{"compound": "orthorhombic Cs3InAs2", "space_group": "Ibam", "system": "In monovacancy", "method": "ML-DD-RSH-CAM", "remark": "further charges may be stable", "(+1/0) defect level above the top of the valence band [eV]": 1.01}
{"compound": "monoclinic C12H18N2O2", "space_group": "P21/c", "system": "N antisite on the C site", "method": "ML-r2SCAN with HSE06 band edges", "remark": "further charges may be stable", "(+1/0) defect level above the top of the valence band [eV]": 1.17}